# Properties predicted by machine learning for real and hypothetical materials (not simulated directly)

BaMgSbF (P4/nmm), Al on Mg's site
functional: ML-HSE06
remark: further charges may be stable
ε(+1/0) − Ev: 1.65 eV

magnesium zinc arsenide (Mg2Zn3As2) (C2/m)
functional: ML-r2SCAN
ħω_p: 2.88 eV

monolayer PtS2 on TaN(100)
functional: ML-r2SCAN+rVV10 with HSE06 band edges
remark: this method failed a lab check
n-SBH: 1.13 eV

B3C2 (I-43d)
functional: ML-HSE06
ΔEf: 0.18 eV atom⁻¹

amorphous Ta71P24Al5 oxide
functional: ML-r2SCAN+rVV10
remark: a learned potential made the glass
dens.: 6.00 g/cm³

lithium yttrium oxide (LiYO2) (P-1)
functional: ML-HSE06
predicted bandgap: 5.93 eV

Sr-Fe compound SrFe31 (Fm-3m), (110) slab
functional: ML-r2SCAN
workfunction: 3.82 eV

Co-Rh-Ru compound CoRhRu (P4/nmm)
functional: ML-HSE06
predicted bandgap: 0.00 eV

InxAl1−xAs (x = 0.125)/AlAs1−xPx (x = 0.4375) heterojunction, strained to In0.25Ga0.75As (001)
functional: ML-HSE06+SOC
remark: this method failed a lab check
barrier height for electrons going from In0.125Al0.875As to AlAs0.5625P0.4375: -0.32 eV

HfZr2SiO8 (I-42m), interstitial K
functional: an ML model of the study of a defect (r2SCAN, against HSE06's band edges)
remark: further charges may be stable
mid-gap defect formation energy in the most favourable chemical-potential limit: 7.07 eV

cobalt gold silicide (Co2Au12Si7) (P-3)
functional: ML-r2SCAN
ΔEf: -0.02 eV atom⁻¹

CaSeO4 (I4_1/amd), at 300 kelvin
functional: ML-r2SCAN
isotope-pure lattice thermal conductivity (LTC): 5.6 W m⁻¹ K⁻¹

ZrInGa2 (P4/mmm)
functional: ML-r2SCAN
predicted bandgap: 0.00 eV

Cs2Sr2C3O9 (I2_13)
functional: ML-r2SCAN
K0: 42.1 GPa

RbOsOBr4 (C2/m)
functional: ML-r2SCAN+rVV10
predicted bandgap: 0.16 eV

Mg3Al14O24 (P42/nmc)
functional: ML-HSE06
predicted bandgap: 6.66 eV

SiO2/HfO2 (amorphous, oxide dipole layer with Cs/Y = 75/25)
functional: ML-r2SCAN
remark: a learned potential made the glass; this method failed a lab check; the HfO2 is largely crystalline
Vth shift: -1.790 V

Mn-Ga-Fe-Pt compound Mn5GaFe5Pt3 (P-62m)
functional: ML-r2SCAN
predicted bandgap: 0.00 eV

TiO2 (C2/c), O migration by the vacancy mechanism, charge: -2, path: the easiest
functional: ML-r2SCAN on a learned potential's paths
activation energy for migration: 0.67 eV

strontium chromium nitride (Sr4CrN4) (Pnma)
functional: ML-r2SCAN
me*: 2.54 mₑ

crystalline NiHf gate on HfO2, with 4.5 interfacial O atoms per nm²
functional: ML-r2SCAN
remark: a learned potential made the glass; this method failed a lab check
Φm,eff: 3.70 eV

Si1−xGex (x = 0.3125)/Si1−xGex (x = 0.40625) heterojunction, strained to Ge (110)
functional: ML-HSE06+SOC
remark: this method failed a lab check
barrier height for electrons going from Si0.6875Ge0.3125 to Si0.59375Ge0.40625: 0.06 eV

SO (P2_12_12_1)
functional: ML-r2SCAN+rVV10
ΔEf: -0.69 eV atom⁻¹

lanthanum zirconium sulfide (LaZr2S4) (C2/m)
functional: ML-PBEsol
ρ(300 K): 81 μΩ·cm